## hexagonal Na$_{3}$Ca$_{3}$AlP$_{4}$ (space group P6$_{3}$mc, no. 186), point defect $\mathrm{Sn_{Al}}$
an ML model of the study of a defect (r2SCAN, against HSE06's band edges) results
remark: further charges may be stable
defect formation energy at mid-gap under the most favorable growth conditions: 0.58 eV

## tetragonal MnPo (space group P4/nmm, no. 129), point defect $\mathrm{Mg_{Mn}}$, in the growth that favours it most
ML-r2SCAN+rVV10 with HSE06 band edges results
remark: further charges may be stable
formation energy with the Fermi level at midgap: 0.26 eV

## Cs3Y(PO4)2 (space group P21), Mg on Y's site, in the growth that favours it most
ML-r2SCAN with HSE06 band edges results
remark: further charges may be stable
formation energy with the Fermi level at midgap: -0.19 eV

## Sb2Te3 (space group R-3m), C on Sb's site
an ML model of the study of a defect (r2SCAN+rVV10, against HSE06's band edges) results
remark: further charges may be stable
defect formation energy at mid-gap under the most favorable growth conditions: 2.60 eV

## tetragonal MgTeAs$_{2}$ (space group I$\bar{4}$2d, no. 122), point defect $\mathrm{V_{Te}}$, in the growth that favours it most
ML-r2SCAN with HSE06 band edges results
remark: further charges may be stable
formation energy with the Fermi level at midgap: 1.82 eV

## monoclinic TiNbCr$_{3}$Bi$_{3}$O$_{13}$ (space group P2$_{1}$/m, no. 11), point defect $\mathrm{V_{Nb}}$, in the growth that favours it most
ML-r2SCAN with HSE06 band edges results
remark: further charges may be stable
formation energy with the Fermi level at midgap: 0.83 eV

## orthorhombic TiGeNOF$_{9}$ (space group P2$_{1}$2$_{1}$2$_{1}$, no. 19), point defect $\mathrm{Sb_{Ge}}$, in the growth that favours it most
ML-r2SCAN+rVV10 with HSE06 band edges results
remark: further charges may be stable
formation energy with the Fermi level at midgap: 0.27 eV

## monoclinic Ag$_{2}$ZnSnSeS$_{3}$ (space group Cm, no. 8), point defect $\mathrm{Al_{i}}$
an ML model of the study of a defect (r2SCAN+rVV10, against HSE06's band edges) results
remark: further charges may be stable
defect formation energy at mid-gap under the most favorable growth conditions: 3.09 eV

## BaGeO3 (space group P4mm), Ni on Ge's site
an ML model of the study of a defect (r2SCAN, against HSE06's band edges) results
remark: further charges may be stable
defect formation energy at mid-gap under the most favorable growth conditions: 0.46 eV

## tetragonal Hf$_{2}$NiRuSb$_{2}$ (space group I$\bar{4}$2d, no. 122), point defect $\mathrm{Ge_{Sb}}$, in the growth that favours it most
ML-r2SCAN with HSE06 band edges results
remark: further charges may be stable
formation energy with the Fermi level at midgap: 0.49 eV

## tetragonal ordered CdSn$_{0.5}$Si$_{0.5}$P$_{2}$ (space group I$\bar{4}$, no. 82), point defect $\mathrm{Na_{Cd}}$
an ML model of the study of a defect (r2SCAN, against HSE06's band edges, with one trapped carrier's self-interaction removed) results
remark: further charges may be stable
defect formation energy at mid-gap under the most favorable growth conditions: 0.75 eV

## monoclinic Ca$_{5}$MgSe$_{6}$ (space group C2/m, no. 12), point defect $\mathrm{Se_{i}}$, in the growth that favours it most
ML-r2SCAN+rVV10 with HSE06 band edges results
remark: further charges may be stable
formation energy with the Fermi level at midgap: 1.88 eV